Surrogate-model predictions

- crystalline InGaZnO4, with Ga and Zn ordered in rows, nearest-neighbor pair of a Ti_Ga substitution and lanthanum on the indium site: surrogate HSE06 binding energy (positive if they attract) (between neutral defects) 0.11 eV
- monoclinic HfO2 in P21/c, nearest-neighbor pair of interstitial H and Ti in place of one Hf atom: estimated HSE06 binding energy (Fermi level at mid-gap) 0.2 eV
- diamond cubic Si, As_Si-Cr_Si complex: ML-estimated HSE06 binding energy with the Fermi level at the valence band's top -0.19 eV
- MgO in Fm-3m, Ag_Mg substitution next to a Sr atom occupying a Mg site: ML-predicted HSE06 binding energy (positive if they attract) (between neutral defects) 0.14 eV
- 4H-SiC in P63mc, Ba_C-Zn_Si pair: ML-HSE06 reaction energy gain for Ba_C(0) + Zn_Si(-2) → Ba_C–Zn_Si(-2) 1.31 eV
- wurtzite GaN, As on Ga's site next to Fe on Ga's site: estimated HSE06 fixed-charge binding energy (q = 0) 0.44 eV
- wurtzite AlN, Mn on the Al sublattice immediately neighbouring a single B atom replacing Al: ML-HSE06 binding energy (positive if they attract) (B_Al(0) + Mn_Al(0) → B_Al–Mn_Al(0)) 0.26 eV
- zinc-blende GaAs, Se_As substitution next to a Si_Ga substitution: ML-HSE06 fixed-charge binding energy for Se_As(+1) + Si_Ga(+1) → Se_As–Si_Ga(+2) -0.57 eV
- β-Si3N4, nearest-neighbour pair of interstitial H and the Li_i defect: estimated HSE06 stabilization energy of the pair in H_i(+1) + Li_i(+1) → H_i–Li_i(+2) -0.59 eV
- monoclinic ZrO2 in P21/c, interstitial N beside a Co_i interstitial: estimated HSE06 reaction energy gain for Co_i(+1) + N_i(-1) → Co_i–N_i(0) 0.92 eV
- bulk 2H-MoS2, Ti_Mo substitutional defect directly beside Si on the Mo sublattice: ML-estimated HSE06 binding energy (positive if they attract) (Si_Mo(-1) + Ti_Mo(-2) → Si_Mo–Ti_Mo(-3)) -0.56 eV
- C-type Y2O3, Al on Y's site next to interstitial Li: ML-estimated HSE06 reaction energy gain for Al_Y(-1) + Li_i(+1) → Al_Y–Li_i(0) 0.83 eV
- beta-Ga2O3, Zr_Ga-N_i pair: ML-estimated HSE06 fixed-charge binding energy for Zr_Ga(+1) + N_i(+1) → Zr_Ga–N_i(+2) -0.34 eV
- rutile GeO2, nearest-neighbour configuration of Hf substituting for Ge and one Sc atom in place of a host Ge atom: estimated HSE06 E_B (neutral) 0.21 eV
- bixbyite In2O3, F_O-K_In complex: ML-predicted HSE06 complex binding energy for total charge +2 0.5 eV
- 2H-WS2, Re in place of one W atom beside substitutional Be on the W sublattice: ML-estimated HSE06 pair binding energy (Be_W(-2) + Re_W(+1) → Be_W–Re_W(-1)) 1.03 eV